Output of a DFT surrogate

1. La2Mn2Se5 (Ima2, orthorhombic), (210) face: ML-r2SCAN+rVV10 ionization potential (IP) 5.0 eV
2. CsLaGe(CN2)4 (I-4, tetragonal): ML-r2SCAN valence-band hole effective mass 4 m0
3. La3GaO6 (R-3, rhombohedral), native O interstitial: an ML model of the study of a defect (r2SCAN, against HSE06's band edges, with one trapped carrier's self-interaction removed) (remark: further charges may be stable) E_f(defect) at E_F = (E_V + E_C)/2 for the most favorable chemical potentials 0.3 eV
4. marcasite-type CuSe2(101) with a hexagonal MnTe(10-10) overlayer, lattice match 2: ML-r2SCAN+rVV10 (remark: this method failed a lab check) ideal work of separation 0.6 J/m²
5. amorphous Ge11As23Te66: ML-r2SCAN+D3 (remark: a learned potential made the glass) formation energy 0.1 eV atom⁻¹
6. Sr10LaV3Fe2O21 (P63/mmc): ML-r2SCAN+U shear modulus of elasticity 54 GPa
7. LiYGe2Se4 (Cm, monoclinic): ML-r2SCAN valence-band hole effective mass 0.4 m0
8. Ge(110) with a TiRh3 overlayer: ML-r2SCAN with HSE06 band edges (remark: this method failed a lab check) electron injection barrier 0.6 eV
9. AlGaAs2(001) with a GdSi2 overlayer: ML-r2SCAN interfacial energy -0.4 J/m²
10. 2H delafossite cuprous chromite, (0001) face, from the bulk band edges: ML-HSE06 ionization potential (IP) 5.2 eV
11. Zn4Sb4Au7Br (P3m1): ML-r2SCAN shear modulus of elasticity 15 GPa
12. amorphous Ge15Si24Te51Se10: ML-r2SCAN+rVV10 (remark: a learned potential made the glass) Young's modulus 19 GPa
13. CoGePaO6 (P-31c, trigonal): ML-r2SCAN+U predicted E_gap 2.1 eV
14. Be(0001) bonded to MoN(10−10) (δ-MoN structure): ML-r2SCAN+rVV10 (remark: this method failed a lab check) ideal work of separation 2.6 J/m²
15. CrMoF7 (C2/c): ML-HSE06 high-frequency dielectric constant 2.6
16. orthorhombic Si2CN4(100) with a rhombohedral PrAlO3(11-20) overlayer: ML-r2SCAN+rVV10 with HSE06 band edges (remark: 4f levels left out) band offset VBM(PrAlO3) − VBM(Si2CN4) -0.9 eV
17. Cs2LiAmCl6 (Fm-3m, cubic): ML-r2SCAN+rVV10 formation enthalpy -2.4 eV atom⁻¹
18. V2IrSi (Immm, orthorhombic): ML-r2SCAN bulk modulus K 238 GPa
19. ordered Na0.875Li1.125ZnSi0.125Sn0.875S4 (I-4, tetragonal): ML-HSE06 predicted E_gap 3.3 eV
20. fcc Au(111)/tetragonal Cu2ZnGeS4(001) contact: ML-r2SCAN+rVV10 with HSE06 band edges (remark: this method failed a lab check) electron injection barrier 0.9 eV
21. Ba0.5Sr0.5Hf0.75Ti0.25O3/KNbO3 on PbTiO3(001): an ML model of a dielectric-dependent hybrid+SOC (remark: this method failed a lab check) band offset VBM(Ba0.5Sr0.5Hf0.75Ti0.25O3) − VBM(KNbO3) -0.2 eV
22. CrN (chromium nitride) (Fm-3m, cubic): ML-r2SCAN average linear thermal expansion coefficient at 300 K 6 10⁻⁶/K
23. HfMgBr2Cl4 (Cm): ML-r2SCAN+rVV10 formation enthalpy -2.0 eV atom⁻¹
24. ZnIn6SbTe12 (R-3, rhombohedral): ML-r2SCAN bulk resistivity at room temperature 177 μΩ·cm
25. K6Mg2Zn3MoO14 (Cmm2, orthorhombic): ML-r2SCAN+rVV10, without spin-orbit coupling, over all directions CBM effective mass 5 m0
26. CaCu4Ge2 (I4/mmm, tetragonal): ML-r2SCAN intraband plasma frequency 5.5 eV
27. CdGa3AsSe4 (R3m, rhombohedral): ML-r2SCAN+rVV10 static dielectric constant κ 10
28. amorphous (SiO2)0.63(Y2O3)0.205(Al2O3)0.13(Ta2O5)0.034: an ML model of a learned potential mass density 3.6 g/cm^3
29. ScInGeO5 (P21/c, monoclinic): ML-r2SCAN predicted E_gap 3.3 eV
30. amorphous Cr72Ta9C8N11 (1.474 g/cm3): ML-r2SCAN+rVV10 (remark: a learned potential made the glass) formation energy 0.3 eV atom⁻¹
31. Ba2Sr2In2WSO12 (I4/mmm, tetragonal), at 300 K: ML-r2SCAN+rVV10 isotopically pure κ_ph 2.3 W/m·K
32. HgAsI3 (P3m1): ML-DD-RSH-CAM with spin-orbit coupling predicted E_gap 1.8 eV